# Neural-network predictions for materials that may not exist (not first-principles results)

Calculations on SnRuSi2As5 in #14 with ML-r2SCAN+rVV10 yield an elastic shear modulus of 48.0 GPa.
Calculations on amorphous Ge57Si25Al18 oxide with ML-r2SCAN+rVV10 (remark: a learned potential made the glass) yield a modulus of elasticity of 56 GPa.
Calculations on the (0001) face of In2Mo2HfC2 in #194 with an ML model of the study of adsorption in HSE06+D4 (starting from r2SCAN's structures) yield a H adsorption energy (HSE06+D4) of -0.01 eV.
Calculations on a-N-Mo (26 at.% Mo, balance N) with ML-DFT (r2SCAN) (remark: a learned potential made the glass) yield an energy of formation ΔE_f of -0.15 eV atom⁻¹.